Within ML-r2SCAN, MnCu₃ [P4/mmm, #123] is found to have a bulk/shear modulus ratio of 2.64.

Within ML-r2SCAN, CsSc₉Tl₃C₇ [I4/mmm, #139] is found to have a bulk/shear modulus ratio of 1.56.

Sc₃TaCo₇Au₉ [Pmmm, #47] was studied in ML-r2SCAN, where its bulk/shear modulus ratio equals 2.70.

Within ML-r2SCAN, CaHf4Se8 [R-3m] is found to have a bulk/shear modulus ratio of 1.38.

Within ML-r2SCAN, Sn₄ZrTi₃O₁₂ [I4mm, #107] is found to have a bulk/shear modulus ratio of 1.66.

Within ML-r2SCAN, LaRh₂Zn₉ [I4₁/amd, #141] is found to have a bulk/shear modulus ratio of 2.64.

Within ML-r2SCAN, LaCu₃ [Pm3̄m, #221] is found to have a bulk/shear modulus ratio of 4.11.

Within ML-r2SCAN, FeCu₂Bi₉Ru₆ [P4̄m2, #115] is found to have a bulk/shear modulus ratio of 2.65.

NdRh₂As₂ [I4/mmm, #139] was studied in ML-r2SCAN, where its bulk/shear modulus ratio equals 2.85.

Within ML-r2SCAN, Sr₂Ni [Fm3̄m, #225] is found to have a bulk/shear modulus ratio of 1.98.

Bi₂CrSbO₇ [Imma, #74] was studied in ML-r2SCAN+U, where its bulk/shear modulus ratio equals 2.02.

TlTi6O4N4 [Pmmn] was studied in ML-r2SCAN, where its bulk/shear modulus ratio equals 2.00.

Within ML-r2SCAN, HfNb₂C₃ [Immm, #71] is found to have a bulk/shear modulus ratio of 1.39.

Within ML-r2SCAN, Zr₃SnGa [Pm3̄m, #221] is found to have a bulk/shear modulus ratio of 2.72.

Within ML-r2SCAN, GeNi₅Cu₄ [P4/mmm, #123] is found to have a bulk/shear modulus ratio of 3.05.

Within ML-r2SCAN, Rb₂Cu₃SnF₁₂ [P2₁/c, #14] is found to have a bulk/shear modulus ratio of 1.88.

Within ML-r2SCAN, Tm₂Ni₂Ga [P4/mbm, #127] is found to have a bulk/shear modulus ratio of 2.41.

MgPt₂Bi [Fm3̄m, #225] was studied in ML-r2SCAN, where its bulk/shear modulus ratio equals 6.64.

Within ML-r2SCAN, Sb₂Fe₅B₄ [Fmmm, #69] is found to have a bulk/shear modulus ratio of 1.80.

Within ML-r2SCAN, Mg2PdAg [P4/mmm] is found to have a bulk/shear modulus ratio of 2.60.

Within ML-r2SCAN, Ba₂LuGa₇Ir₂ [P4/mmm, #123] is found to have a bulk/shear modulus ratio of 1.97.

BaY [Fm3̄m, #225] was studied in ML-r2SCAN, where its bulk/shear modulus ratio equals 1.73.

Within ML-r2SCAN, Y₂RuWGa [Imm2, #44] is found to have a bulk/shear modulus ratio of 2.67.

Mn2Zn3SO8 [R3m] was studied in ML-r2SCAN+U, where its bulk/shear modulus ratio equals 3.23.